Estimates from a network trained on simulations (not simulated directly):

ML-r2SCAN and r2SCAN+rVV10 run on Sr5Se7 [P42/mbc, no. 135] finished: total (electronic + ionic) dielectric constant = 12.3
ML-r2SCAN+rVV10 with HSE06 band edges run on hexagonal CdCsBr3, cesium-on-cadmium antisite defect, in the growth that favours it most (remark: further charges may be stable) finished: defect formation energy at mid-gap = 1.73 eV
ML-r2SCAN+rVV10 run on PMnH2Te2 [Pmc21], (110) surface finished: E_surf = 0.25 J/m²
ML-r2SCAN run on AlBeNi3Si [P3m1, no. 156] finished: predicted band gap Eg = 0.00 eV
ML-r2SCAN+rVV10 run on C2H10Cl2N2O [P21/c] finished: effective mass of holes = 6.2 m0
ML-r2SCAN+rVV10 run on (102) Zn2CaAs2 surface [Pnma, no. 62] finished: valence band maximum below the vacuum level = 3.92 eV
ML-r2SCAN+rVV10 run on Ag3SnSe2Al2 [R3m, no. 160] finished: compression modulus = 67 GPa
ML-DD-RSH-CAM run on LiTaF6 [R-3], S on F's site (remark: further charges may be stable) finished: (-1/0) acceptor level above the valence band = 8.33 eV